Properties predicted by machine learning for materials that may not exist (not first-principles results).

crystal  space group  case  theory  result
gold containing dissolved selenium at 700 kelvin  -  -  ML-r²SCAN  Gibbs free energy of grain boundary segregation -0.46 eV
Cu7Ga8MoTe4S12  P-1  -  ML-r2SCANh  predicted band gap 1.17 eV
PtCo  P213  Co and Pt on each other's sites, charge: 0  ML-r²SCAN  close anti-site pair energy 0.54 eV
Pb(001) coating on LaScO3(001)  -  -  ML-r2SCAN+rVV10 with HSE06 band edges  Schottky barrier to the conduction band 2.51 eV